Surrogate-model predictions

BN (space group F-43m), V_B-Li_i complex | surrogate HSE06 | fixed-charge binding energy (q = +1) 1.97 eV
zinc-blende GaP, first-neighbour pair formed by the F-on-P substitution and Sn on the Ga sublattice | ML-HSE06 | energy released by the reaction F_P(0) + Sn_Ga(+1) → F_P–Sn_Ga(+1) 0.89 eV
ZnO (space group P63mc), +1 state of In on interstitial sites, wurtzite | ML-estimated r2SCAN | hopping barrier for long-range diffusion 0.78 eV
zinc-blende InP, Si occupying one P site paired with Zn at a site normally held by In at nearest-neighbour distance | ML-estimated HSE06 | pair binding energy (Si_P(-1) + Zn_In(-1) + 3 h⁺ → Si_P–Zn_In(+1)) 0.36 eV
wurtzite AlN, first-neighbour pair formed by Sn occupying one Al site and a single Al vacancy | estimated HSE06 | energy gain upon Sn_Al(+1) + v_Al(+1) → Sn_Al–v_Al(+2) -0.43 eV
orthorhombic Si2N2O, Cl_O substitutional defect adjacent to As on the Si sublattice | ML-estimated HSE06 (remark: shallow levels aren't counted) | -2/-4 level relative to the VBM 6.51 eV
rhombohedral YOF, Pd(i) in the +1 charge state | ML-r2SCAN | diffusion barrier 1.51 eV
α-quartz SiO2, one F atom in an interstitial position next to the Cu_i defect | ML-HSE06 | binding energy (positive if they attract) (Cu_i(+1) + F_i(-1) → Cu_i–F_i(0)) 1.45 eV
3C-SiC, +2 state of W in interstitial configuration | ML-r2SCAN | kinetic barrier to long-range diffusion 2.06 eV
WC-type TaN, Ta-site As with an adjacent Ta vacancy | ML-r2SCAN | migration energy 3.2 eV
zircon-type HfSiO4, Mg-on-Si substitution as a nearest neighbour of the Zn-on-Si substitution | surrogate HSE06 | binding energy for Mg_Si(+1) + Zn_Si(+1) → Mg_Si–Zn_Si(+2) 0.63 eV
wurtzite GaN (space group P63mc), interstitial H beside Lu replacing a Ga atom | estimated HSE06 | defect-pair binding energy for Lu_Ga(0) + H_i(+1) → Lu_Ga–H_i(+1) 0.52 eV
silicon, N on Si's site next to Nb on Si's site | estimated HSE06 | binding energy for E_F pinned at the valence band's top 0.52 eV
monoclinic HfO2, magnesium replacing a hafnium atom beside arsenic at an oxygen site | ML-estimated HSE06 (remark: shallow levels aren't counted) | +5/+3 thermodynamic level (from VBM) 1.12 eV
alpha-Al2O3 (space group R-3c), nearest-neighbor pair of a H atom at an interstitial site and a Li atom occupying an Al site | ML-HSE06 | association energy for Li_Al(-2) + H_i(+1) → Li_Al–H_i(-1) 1.7 eV
bixbyite In2O3, substitutional Nb on the In sublattice beside Be in place of one In atom | ML-predicted HSE06 | equilibrium binding energy at mid-gap 1.03 eV
β-Si3N4, zirconium in place of one silicon atom beside hafnium on the silicon site | surrogate HSE06 | pair binding energy (Hf_Si(0) + Zr_Si(-1) → Hf_Si–Zr_Si(-1)) 0.43 eV
Cu (space group Fm-3m), vacancy-mediated Lu diffusion, fcc, on Cu's site, paired with a vacancy of Cu | ML-predicted r2SCAN | migration barrier 0.97 eV
argutite (GeO2), nearest-neighbour pair of Fe at an interstitial site and the Si-on-Ge substitution | ML-estimated HSE06 | binding energy (positive if they attract) (Fermi level at the conduction band's bottom) 0.14 eV
β-Ga2O3, Cl_i defect in the first coordination shell of N on the O sublattice | ML-predicted HSE06 | binding energy (positive if they attract) (between neutral defects) 1.69 eV
MgO (space group Fm-3m), In substituting for Mg paired with a Cl atom at an interstitial site | ML-HSE06 | binding energy evaluated at mid-gap 0.04 eV
tetragonal SrTiO3, interstitial Mn next to interstitial Ni | ML-estimated HSE06 | binding energy (positive if they attract) (Mn_i(+4) + Ni_i(+2) → Mn_i–Ni_i(+6)) -0.28 eV
Hf0.5Zr0.5O2 in hafnia's polar orthorhombic form, with Hf and Zr in alternate (001) planes, one Ga atom in place of a host Hf atom immediately neighbouring interstitial K | ML-estimated HSE06 | complex binding energy with E_F at mid-gap 0.75 eV
crystalline InGaZnO4, with Ga and Zn ordered in rows, Sc_In-V_Zn pair | ML-estimated HSE06 | charge-conserving binding energy for Sc_In(0) + v_Zn(-2) → Sc_In–v_Zn(-2) 0.05 eV
rutile SnO2, O vacancy next to Ti occupying one Sn site | ML-estimated HSE06 (remark: shallow levels aren't counted) | transition level above valence band (+1/0) 2.71 eV
cubic Sc2O3 (space group Ia-3), complex of a single Ti atom replacing Sc and the N_O substitutional defect at nearest-neighbour separation | ML-HSE06 | binding energy for E_F pinned at the conduction band's bottom -0.12 eV
diamond-cubic Ge, nearest-neighbour configuration of Ni at an interstitial site and Zn occupying one Ge site | ML-HSE06 (remark: shallow levels aren't counted) | transition level above valence band (0/-1) 0.04 eV
wurtzite BeO, substitutional P on the Be site immediately neighbouring one In atom in place of a host Be atom | surrogate HSE06 | binding energy (positive if they attract) (In_Be(-1) + P_Be(-1) → In_Be–P_Be(-2)) 1.49 eV
tetragonal ZrO2, Nb atom at an interstitial site in charge state +5 | ML-estimated r2SCAN | rate-limiting migration barrier 2.61 eV
rhombohedral LaAlO3, Sc substituting for La and N at an interstitial site side by side | ML-estimated HSE06 | binding energy (positive if they attract) (Sc_La(0) + N_i(+1) → Sc_La–N_i(+1)) 0.65 eV
molybdenite (MoS2) (space group P63/mmc), 1NN complex of one Cl atom in place of a host S atom with the Ga_Mo substitutional defect | ML-estimated HSE06 | binding energy of the complex formed via Cl_S(+1) + Ga_Mo(-2) → Cl_S–Ga_Mo(-1) 1.53 eV